{"formula": "interface of In₀.₃₁₂₅Al₀.₆₈₇₅N with Al₀.₁₂₅Ga₀.₈₇₅N, (0001) orientation, at the in-plane lattice constant of Al₀.₃₁₂₅Ga₀.₆₈₇₅N", "xc": "ML-HSE06 + spin-orbit coupling", "remark": "this method failed a lab check", "valence band offset of In₀.₃₁₂₅Al₀.₆₈₇₅N with respect to Al₀.₁₂₅Ga₀.₈₇₅N [eV]": 0.1}
{"formula": "interface of Al₀.₁₈₇₅Ga₀.₈₁₂₅N with GaP, (0001) orientation, at the in-plane lattice constant of GaN", "xc": "ML-HSE06 + spin-orbit coupling", "remark": "this method failed a lab check", "valence band offset of Al₀.₁₈₇₅Ga₀.₈₁₂₅N with respect to GaP [eV]": -0.8}